Rb2NaGaF6 (R-3m, no. 166) by ML-r2SCAN meta-GGA -> static dielectric constant κ 6.29
Ta(110) on a CaTiO3(001) substrate by ML-r²SCAN+rVV10 with HSE06 band edges -> electron Schottky barrier -0.01 eV
ScSn2/4H-SiC(000-1) interface by ML-r²SCAN with HSE06 band edges (remark: this method failed a lab check) -> electron Schottky barrier 1.46 eV
Sr2TeH2 (I4/mmm, no. 139), 300 K by ML-r2SCAN meta-GGA -> lattice thermal conductivity without isotope scattering 4.1 W/(m K)